Neural-network predictions for known or invented materials:

crystal & symmetry & theory & predicted band gap [eV] \\
\hline
orthorhombic Ba3AlO3NHF & Cmce, #64 & ML-r²SCAN+rVV10 & 3.77 \\
rhombohedral Ge10Hg7N6 & R3m, #160 & ML-r2SCAN meta-GGA & 0.00 \\